Machine-learning estimates, not calculations

| formula | functional | remark | work of separation [J/m²] |
|---|---|---|---|
| Mo3B2(100) [P4/mbm] deposited on CuGaTe2(110) [I-42d] | ML-estimated r2SCAN+rVV10 | this method failed a lab check: work of separation | 2.47 |